Learned estimates of DFT results for real and hypothetical materials

We ran ML-r2SCAN meta-GGA on NiPt2AuO6 [Cmmm] and found that its spin-orbit-corrected cohesive energy E_coh is 4.14 eV per atom.
We ran ML-r2SCAN+rVV10 on MnSb2F8 [C2/m] and found that its spin-orbit-corrected cohesive energy E_coh is 4.02 eV per atom.
We ran ML-r2SCAN meta-GGA on Ti10CuSb5 [I422] and found that its spin-orbit-corrected cohesive energy E_coh is 4.47 eV per atom.
We ran ML-r2SCAN+rVV10 on LuYTe3 [C2] and found that its spin-orbit-corrected cohesive energy E_coh is 4.66 eV per atom.
When Mg6TlGa2Au3Br8 [P1] is calculated with ML-r2SCAN+rVV10, the spin-orbit-corrected cohesive energy E_coh is 3.06 eV per atom.
When MgRhGeZn [P2/c] is calculated with ML-r2SCAN meta-GGA, the spin-orbit-corrected cohesive energy E_coh is 3.44 eV per atom.
We ran ML-r2SCAN+rVV10 on Sr3Ga2As4 [C2/m] and found that its spin-orbit-corrected cohesive energy E_coh is 3.68 eV per atom.
When Ga8BiTe2 [Cm] is calculated with ML-r2SCAN meta-GGA, the spin-orbit-corrected cohesive energy E_coh is 2.61 eV per atom.
We ran ML-r2SCAN meta-GGA on Pd4AuAl2S [P-6m2] and found that its spin-orbit-corrected cohesive energy E_coh is 4.35 eV per atom.
We ran ML-r2SCAN meta-GGA on KAu(IO3)4 [C2] and found that its spin-orbit-corrected cohesive energy E_coh is 2.84 eV per atom.
We ran ML-r2SCAN meta-GGA on Sr4Be2ZrSi3O14 [Cm] and found that its spin-orbit-corrected cohesive energy E_coh is 6.37 eV per atom.
We ran ML-r2SCAN meta-GGA on Pd2Si6Ga [P42/mnm] and found that its spin-orbit-corrected cohesive energy E_coh is 4.36 eV per atom.